- crystalline TaMoN2 on amorphous Al2O3 with 2 O/nm² between them: ML-r2SCAN (remark: a learned potential made the glass; this method failed a lab check) effective work function (EWF) 4.08 eV
- glassy B<sub>2</sub>O<sub>3</sub>-Na<sub>2</sub>O-SiO<sub>2</sub> (29.1 mol% SiO<sub>2</sub> and 23.1 mol% Na<sub>2</sub>O, balance B<sub>2</sub>O<sub>3</sub>): ML-r2SCAN+rVV10 (remark: a learned potential made the glass) Young's modulus E 37.6 GPa
- ZrGa<sub>2</sub>/AlGaAs<sub>2</sub>(110) metal-semiconductor junction: ML-r2SCAN interfacial energy 0.90 J/m²
- Li4Cd2MgSi2N6 (space group C2/m): ML-r2SCAN static dielectric constant ε<sub>0</sub> 16.3
- monoclinic Gd<sub>2</sub>Si<sub>3</sub>O<sub>9</sub> (11-2) surface (space group C2/m), from the bulk band edges: ML-HSE06 ionisation energy 8.37 eV
- orthorhombic PbAl<sub>2</sub>Se<sub>2</sub>S<sub>2</sub> (space group Cccm): ML-r2SCAN+rVV10 hole effective mass m<sub>h</sub>* 0.75 m₀
- Mo with Br in solid solution (400 K): ML-r2SCAN grain-boundary segregation free energy ΔG<sub>seg</sub> -1.82 eV
- trigonal Pb<sub>2</sub>Ti<sub>3</sub>O<sub>8</sub> (space group P3m1): ML-r2SCAN bulk modulus B<sub>0</sub> 95 GPa
- hexagonal Ge<sub>7</sub>P<sub>18</sub> (space group P6/mmm): ML-r2SCAN bulk modulus B<sub>0</sub> 25.1 GPa
- PtTe2 on InGaAs2(001): ML-r2SCAN with HSE06 band edges (remark: this method failed a lab check) n-type SBH 0.12 eV
- monoclinic Cu<sub>2</sub>ZnIn<sub>2</sub>S<sub>5</sub> (010) surface (space group Cm): ML-RPBE energy of hydrogen adsorption with the revised Perdew–Burke–Ernzerhof (RPBE) functional 0.37 eV
- cubic YSePt<sub>4</sub> (space group F-43m): ML-r2SCAN shear modulus G 55 GPa
- MgZnO (12.5% Mg)/CdZnO (25% Cd) interface on a (0001) ZnO substrate: ML-HSE06 + spin-orbit coupling (remark: this method failed a lab check) VBO (Mg<sub>0.125</sub>Zn<sub>0.875</sub>O − Cd<sub>0.25</sub>Zn<sub>0.75</sub>O) -0.19 eV
- tetragonal NaCuIn<sub>2</sub>S<sub>4</sub> (space group I-4): ML-r2SCAN+rVV10 electron band mass 0.193 m₀
- tetragonal SiGe<sub>5</sub>Te<sub>4</sub>S<sub>4</sub> (space group I4<sub>1</sub>/a), at 300 K: ML-r2SCAN+rVV10 lattice thermal conductivity κ<sub>pure</sub> of isotopically pure material 0.64 W m-1 K-1
- triclinic LuCuW<sub>2</sub>O<sub>8</sub> (space group P-1): ML-HSE06 ε<sub>inf</sub> 4.58
- hexagonal Zr (zirconium) (space group P6<sub>3</sub>/mmc), Ge as a dilute alloying solute: ML-r2SCAN enthalpy of dissolution of the solute from its elemental form -1.07 eV
- monoclinic KSrAlTiO<sub>5</sub> (space group C2): ML-r2SCAN shear modulus G 53 GPa
- monoclinic C<sub>5</sub>H<sub>5</sub>BrCuIN<sub>2</sub> (space group P2<sub>1</sub>/c): ML-r2SCAN electron band mass 5.9 m₀
- rhombohedral Ca<sub>2</sub>Ru<sub>2</sub>Zn<sub>15</sub> (space group R-3m): ML-r2SCAN shear modulus G 48.0 GPa
- β-Al0.5In0.5GaO3/β-Al0.75In0.25GaO3 on β-Ga2O3(−201): an ML model of a dielectric-dependent hybrid + spin-orbit coupling (remark: this method failed a lab check) CBO (β-Al<sub>0.75</sub>In<sub>0.25</sub>GaO<sub>3</sub> − β-Al<sub>0.5</sub>In<sub>0.5</sub>GaO<sub>3</sub>) 0.42 eV
- monoclinic La<sub>3</sub>Rh<sub>4</sub>In<sub>7</sub> (space group C2/m): ML-r2SCAN bulk modulus B<sub>0</sub> 90 GPa
- AlGaAs (12.5% Al)/InAsP (93.75% P) interface on a (110) InP substrate: ML-HSE06 + spin-orbit coupling (remark: this method failed a lab check) VBO (Al<sub>0.125</sub>Ga<sub>0.875</sub>As − InAs<sub>0.0625</sub>P<sub>0.9375</sub>) 0.46 eV
- glassy Ta<sub>2</sub>O<sub>5</sub>-HfO<sub>2</sub>-BaO (33.3 mol% Ta<sub>2</sub>O<sub>5</sub> and 32 mol% BaO, balance HfO<sub>2</sub>): ML-r2SCAN (remark: a learned potential made the glass) total dielectric constant (electronic + ionic) 16.3
- trigonal KIn(BF<sub>4</sub>)<sub>2</sub> (space group P-3): ML-HSE06 predicted bandgap 6.02 eV
- orthorhombic YScO<sub>3</sub>(001) on top of orthorhombic MgGeN<sub>2</sub>(010): ML-r2SCAN+rVV10 with HSE06 band edges VBO (YScO<sub>3</sub> − MgGeN<sub>2</sub>) -0.99 eV
- glassy Ge<sub>40</sub>Se<sub>7</sub>Te<sub>53</sub>: an ML model of a learned potential mass density (ρ) 5.27 g/cm^3
- rhombohedral AgCrP<sub>2</sub>S<sub>6</sub> (silver chromium thiophosphate) (space group R-3): ML-r2SCAN+rVV10 bulk modulus B<sub>0</sub> 33.6 GPa
- hexagonal HfSc<sub>3</sub>B<sub>8</sub> (space group P6/mmm): ML-r2SCAN, quasi-harmonic to first order α<sub>V</sub>/3 at 300 K (r2SCAN) 5.9 10⁻⁶/K
- monoclinic La<sub>2</sub>Co<sub>2</sub>Ga<sub>2</sub>C (001) surface (space group C2/m): ML-r2SCAN surface energy 0.91 J/m²
- interface between Zn(0001) and baddeleyite-structured HfO<sub>2</sub>(111): ML-r2SCAN+rVV10 (remark: this method failed a lab check) interface separation energy 0.60 J/m²
- glassy B<sub>2</sub>O<sub>3</sub>-GeO<sub>2</sub> (42.9 mol% B<sub>2</sub>O<sub>3</sub>, balance GeO<sub>2</sub>): ML-r2SCAN+rVV10 (remark: a learned potential made the glass) Young's modulus E 32.3 GPa